Learned estimates of DFT results for real and hypothetical materials (not first-principles results):

With ML-DFT-r2SCAN, we obtain for Ag2Zn5 (C2/c) (remark: probably metallic, and in good metals electrons carry most of the heat) a theoretical minimum κL of 0.71 W m⁻¹ K⁻¹.
Calculations on Mg3PdO2(CoO3)2 (C2/m, monoclinic) with ML-DFT-r2SCAN yield a theoretical minimum κL of 1.8 W m⁻¹ K⁻¹.
Calculations on SrLaB2C2 (Immm, orthorhombic) with ML-DFT-r2SCAN (remark: probably metallic, and in good metals electrons carry most of the heat) yield a theoretical minimum κL of 1.1 W m⁻¹ K⁻¹.
With ML-DFT-r2SCAN, we obtain for Sc3Fe7Sn2 (R-3m, rhombohedral) (remark: probably metallic, and in good metals electrons carry most of the heat) a theoretical minimum κL of 1.0 W m⁻¹ K⁻¹.
Calculations on Li2VCu2PO8 (I-4, tetragonal) with ML-DFT-r2SCAN yield a theoretical minimum κL of 1.4 W m⁻¹ K⁻¹.
Calculations on Mg2FeGa (P21/m, monoclinic) with ML-DFT-r2SCAN (remark: probably metallic, and in good metals electrons carry most of the heat) yield a theoretical minimum κL of 0.9 W m⁻¹ K⁻¹.
With ML-DFT-r2SCAN, we obtain for Nd2Hf2O5S2 (I4/mmm, tetragonal) a theoretical minimum κL of 1.0 W m⁻¹ K⁻¹.
With ML-DFT-r2SCAN, we obtain for CaCrPoO6 (P-31c, trigonal) a theoretical minimum κL of 1.1 W m⁻¹ K⁻¹.
With ML-DFT-r2SCAN, we obtain for Ca2Au2AsP (P-6m2, hexagonal) (remark: probably metallic, and in good metals electrons carry most of the heat) a theoretical minimum κL of 0.60 W m⁻¹ K⁻¹.
Calculations on Sr2GaGeBi (Pmmn) with ML-r2SCAN+rVV10 (remark: probably metallic, and in good metals electrons carry most of the heat) yield a theoretical minimum κL of 0.41 W m⁻¹ K⁻¹.
Calculations on BaSrGeTe4 (P-1, triclinic) with ML-r2SCAN+rVV10 yield a theoretical minimum κL of 0.28 W m⁻¹ K⁻¹.
With ML-DFT-r2SCAN, we obtain for SrLaZn4In2 (P-6m2, hexagonal) (remark: probably metallic, and in good metals electrons carry most of the heat) a theoretical minimum κL of 0.55 W m⁻¹ K⁻¹.
Calculations on Co4Ni5Si (P4/m, tetragonal) with ML-DFT-r2SCAN (remark: probably metallic, and in good metals electrons carry most of the heat) yield a theoretical minimum κL of 1.5 W m⁻¹ K⁻¹.
Calculations on NiSb3O6 (P1, triclinic) with ML-r2SCAN+U yield a theoretical minimum κL of 0.71 W m⁻¹ K⁻¹.
Calculations on Ca3Ti2PtRhAu3 (Pmm2, orthorhombic) with ML-DFT-r2SCAN (remark: probably metallic, and in good metals electrons carry most of the heat) yield a theoretical minimum κL of 0.56 W m⁻¹ K⁻¹.
Calculations on AgZnSb (Aem2, orthorhombic) with ML-DFT-r2SCAN (remark: probably metallic, and in good metals electrons carry most of the heat) yield a theoretical minimum κL of 0.48 W m⁻¹ K⁻¹.
Calculations on BaSr2Ca (F-43m, cubic) with ML-DFT-r2SCAN (remark: probably metallic, and in good metals electrons carry most of the heat) yield a theoretical minimum κL of 0.24 W m⁻¹ K⁻¹.
With ML-r2SCAN+rVV10, we obtain for Sc3Te2Se (P-3m1, trigonal) (remark: probably metallic, and in good metals electrons carry most of the heat) a theoretical minimum κL of 0.65 W m⁻¹ K⁻¹.
Calculations on YMgZn2InAg (C2/c, monoclinic) with ML-DFT-r2SCAN (remark: probably metallic, and in good metals electrons carry most of the heat) yield a theoretical minimum κL of 0.67 W m⁻¹ K⁻¹.
With ML-DFT-r2SCAN, we obtain for Mn5Ag4Al4 (I4/m, tetragonal) (remark: probably metallic, and in good metals electrons carry most of the heat) a theoretical minimum κL of 0.9 W m⁻¹ K⁻¹.
With ML-DFT-r2SCAN, we obtain for Y2Ir4GaSn3 (P-4m2, tetragonal) (remark: probably metallic, and in good metals electrons carry most of the heat) a theoretical minimum κL of 0.50 W m⁻¹ K⁻¹.
With ML-DFT-r2SCAN, we obtain for ScCu9In2 (R-3m, rhombohedral) (remark: probably metallic, and in good metals electrons carry most of the heat) a theoretical minimum κL of 0.9 W m⁻¹ K⁻¹.
With ML-r2SCAN+rVV10, we obtain for Si15TcNiSn2Te2 (R3, rhombohedral) (remark: probably metallic, and in good metals electrons carry most of the heat) a theoretical minimum κL of 0.9 W m⁻¹ K⁻¹.
With ML-r2SCAN+U, we obtain for Ac6Ti2Ni3Os3WO30 (P212121, orthorhombic) a theoretical minimum κL of 1.0 W m⁻¹ K⁻¹.